- CaCuC2 in Amm2: ML-DFT (PBEsol) electrical resistivity at 300 K 43.9 micro-ohm cm
- Hf4Ru5In in R-3m: ML-DFT (r2SCAN) electrical resistivity at 300 K 9.2 micro-ohm cm
- Ba3Ca3Mg2S2 in P-31m: ML-DFT (r2SCAN) electrical resistivity at 300 K 85 micro-ohm cm
- intermetallic La$_2$Cu$_5$Zn in No. 33: ML-DFT (r2SCAN) electrical resistivity at 300 K 70 micro-ohm cm
- sodium rhodium arsenide (NaRh$_6$As$_4$) in No. 187: ML-DFT (r2SCAN) electrical resistivity at 300 K 50 micro-ohm cm
- intermetallic Ca$_3$La$_2$MgAu$_{12}$ in No. 119: ML-DFT (PBEsol) electrical resistivity at 300 K 27.1 micro-ohm cm
- intermetallic Cd$_2$ZrIn in No. 38: ML-DFT (r2SCAN) electrical resistivity at 300 K 25.4 micro-ohm cm
- Tb$_2$ZnNi$_6$Al$_7$Si$_2$ in No. 194: ML-DFT (r2SCAN) electrical resistivity at 300 K 12.6 micro-ohm cm
- Ca$_4$GdAlZn$_2$In$_3$ in No. 160: ML-DFT (r2SCAN) electrical resistivity at 300 K 47 micro-ohm cm
- intermetallic TbCr$_2$Ga$_2$ in No. 139: ML-DFT (PBEsol) electrical resistivity at 300 K 47 micro-ohm cm
- intermetallic AgAl$_2$ in No. 140: ML-DFT (r2SCAN) electrical resistivity at 300 K 6.5 micro-ohm cm
- manganese tantalum carbide (MnTa$_2$C$_3$) in No. 164: ML-DFT (r2SCAN) electrical resistivity at 300 K 57 micro-ohm cm
- intermetallic BaNiSn$_3$ in No. 107: ML-PBEsol + spin-orbit coupling electrical resistivity at 300 K 21.0 micro-ohm cm
- intermetallic SrPt$_5$ in No. 65: ML-DFT (PBEsol) electrical resistivity at 300 K 20.9 micro-ohm cm
- VCo in Cmmm: ML-DFT (r2SCAN) electrical resistivity at 300 K 29.8 micro-ohm cm
- nickel carbide (Ni$_2$C) in No. 58: ML-DFT (PBEsol) electrical resistivity at 300 K 13.9 micro-ohm cm
- intermetallic CaMnGa$_6$ in No. 123: ML-DFT (r2SCAN) electrical resistivity at 300 K 25.0 micro-ohm cm
- intermetallic RhAuBi$_4$ in No. 123: ML-DFT (r2SCAN) electrical resistivity at 300 K 30.3 micro-ohm cm
- intermetallic CaLaMgIn in No. 216: ML-DFT (r2SCAN) electrical resistivity at 300 K 47 micro-ohm cm
- intermetallic SrNa$_2$ in No. 74: ML-DFT (r2SCAN) electrical resistivity at 300 K 12.0 micro-ohm cm
- intermetallic BaLaPb$_6$ in No. 12: ML-PBEsol + spin-orbit coupling electrical resistivity at 300 K 67 micro-ohm cm
- YBi2B in P6222: ML-DFT (r2SCAN) electrical resistivity at 300 K 52 micro-ohm cm
- intermetallic Hf$_{10}$Nb$_{36}$Sn$_{16}$W$_3$ in No. 164: ML-DFT (r2SCAN) electrical resistivity at 300 K 121 micro-ohm cm
- intermetallic Pd$_6$Sr$_7$ in No. 71: ML-DFT (PBEsol) electrical resistivity at 300 K 20.8 micro-ohm cm
- holmium ruthenium germanide (HoRuGe) in No. 129: ML-DFT (r2SCAN) electrical resistivity at 300 K 51 micro-ohm cm
- intermetallic ScV$_2$ in No. 227: ML-PBEsol + spin-orbit coupling electrical resistivity at 300 K 108 micro-ohm cm
- barium zirconium selenide (BaZrSe$_3$) in No. 20: ML-DFT (r2SCAN) electrical resistivity at 300 K 101 micro-ohm cm
- intermetallic Th$_2$In in No. 140: ML-DFT (r2SCAN) electrical resistivity at 300 K 44.2 micro-ohm cm
- Th$_{12}$TiAl$_2$SnGe$_2$ in No. 149: ML-DFT (r2SCAN) electrical resistivity at 300 K 106 micro-ohm cm
- magnesium zinc arsenide (MgZn$_2$As$_2$) in No. 129: ML-DFT (r2SCAN) electrical resistivity at 300 K 61 micro-ohm cm
- intermetallic BiYZn$_4$ in No. 216: ML-DFT (r2SCAN) electrical resistivity at 300 K 39.1 micro-ohm cm
- titanium vanadium boride (TiV$_2$B$_6$) in No. 65: ML-DFT (r2SCAN) electrical resistivity at 300 K 11.0 micro-ohm cm